amorphous Al0.4Hf0.32La0.21Si0.07O1.695 / ML-r2SCAN meta-GGA (remark: a learned potential made the glass) / static k value: 15.0